Surrogate-model predictions

- Al$_3$Sc(111) bonded to ζ-Fe2N-type Mo$_2$C(101): ML-r2SCAN+rVV10 (remark: this method has passed no lab check, and failed one on pairs that react) reversible work per unit area to separate the interface into two free surfaces 3.45 J m-2
- MoC(10$\bar{1}$1) [P$\bar{6}$m2]/AgAuF$_4$(110) [I4/mcm] interface: ML-r2SCAN+rVV10 (remark: this method failed a lab check: work of separation) work per unit area to separate the interface into two free surfaces 2.99 J m-2